## AsVO4 [No. 125]
ML-r2SCAN+U results
incompressibility: 50.6 GPa

## LuY5Si4 [No. 38]
ML-r²SCAN results
incompressibility: 77 GPa